Surrogate-model predictions

- 2H-AlN, complex formed by a Mn atom occupying an Al lattice site and a Mn atom occupying an Al lattice site: ML-estimated HSE06 hybrid DFT binding energy Eb (Fermi level at the conduction band minimum, energy released on pairing) -0.32 eV
- wurtzite GaN, complex formed by a Hf atom occupying a Ga lattice site and a Co interstitial: surrogate HSE06 hybrid DFT binding energy Eb ((Hf(Ga)–Co(i))[+2] formed from Hf(Ga)[+1] + Co(i)[+1], energy released on pairing) -0.36 eV
- alpha-quartz GeO2 [No. 152], complex formed by a N atom occupying an O lattice site and a Cu interstitial: ML-HSE06 hybrid DFT binding energy Eb (Fermi level at the host's own trapped hole's level, energy released on pairing) -2.1 eV
- theta-Al2O3, complex formed by an As atom occupying an O lattice site and a Cl atom occupying an O lattice site: ML-predicted HSE06 hybrid DFT binding energy Eb ((As(O)–Cl(O))[+3] formed from As(O)[+2] + Cl(O)[+1], energy released on pairing) -0.37 eV
- m-HfO2, complex formed by a Ba atom occupying a Hf lattice site and a Hf vacancy defect: ML-HSE06 hybrid DFT binding energy Eb ((Ba(Hf)–Vac(Hf))[0] formed from Ba(Hf)[0] + Vac(Hf)[0], energy released on pairing) 2.66 eV
- diamond cubic Si [Fd-3m], Bi on Si's site next to interstitial Mn: ML-predicted HSE06 hybrid DFT binding energy Eb (Fermi level in the middle of the gap, energy released on pairing) -0.16 eV
- 4H-SiC, complex formed by an Al atom occupying a Si lattice site and a N atom occupying a C lattice site: estimated HSE06 hybrid DFT binding energy Eb (neutral pair from neutral constituents, energy released on pairing) 3.94 eV
- monoclinic ordered Hf0.5Zr0.5O2 [No. 7], complex formed by an In atom occupying a Hf lattice site and a N atom occupying an O lattice site, ordered alloy: estimated HSE06 hybrid DFT binding energy Eb (neutral pair from neutral constituents, energy released on pairing) 1.7 eV
- low quartz (SiO2), complex formed by a Ca atom occupying a Si lattice site and a Nb atom occupying a Si lattice site: estimated HSE06 hybrid DFT binding energy Eb (neutral pair from neutral constituents, energy released on pairing) 4.02 eV
- 2H-WSe2, complex formed by a F atom occupying a Se lattice site and an O atom occupying a Se lattice site: ML-estimated HSE06 hybrid DFT binding energy Eb (Fermi level at the conduction band minimum, energy released on pairing) 0.37 eV
- diamond-cubic Ge [Fd-3m], B on Ge's site next to O on Ge's site: surrogate HSE06 hybrid DFT binding energy Eb (neutral pair from neutral constituents, energy released on pairing) 0.73 eV
- β-Si3N4 [No. 176], complex formed by a Fe atom occupying a Si lattice site and a Ti atom occupying a Si lattice site: ML-predicted HSE06 hybrid DFT binding energy Eb ((Fe(Si)–Ti(Si))[−3] formed from Fe(Si)[−2] + Ti(Si)[−1], energy released on pairing) -0.79 eV
- zinc-blende GaSb [F-43m], vacancy of Ga next to interstitial N: ML-predicted HSE06 hybrid DFT binding energy Eb ((Vac(Ga)–N(i))[0] formed from Vac(Ga)[−1] + N(i)[+1], energy released on pairing) 1.21 eV
- cubic C [No. 227], complex formed by a Cr interstitial and a H interstitial: ML-estimated HSE06 hybrid DFT binding energy Eb ((Cr(i)–H(i))[+1] formed from Cr(i)[+1] + H(i)[0], energy released on pairing) 2.9 eV
- zinc-blende BN, complex formed by a Co interstitial and a Fe interstitial: surrogate HSE06 hybrid DFT binding energy Eb ((Co(i)–Fe(i))[0] formed from Co(i)[0] + Fe(i)[0], energy released on pairing) 1.25 eV
- rhombohedral perovskite LaAlO3, complex formed by a Hf atom occupying an Al lattice site and a Na atom occupying a La lattice site: ML-HSE06 hybrid DFT binding energy Eb ((Hf(Al)–Na(La))[0] formed from Hf(Al)[+1] + Na(La)[−1], energy released on pairing) 0.35 eV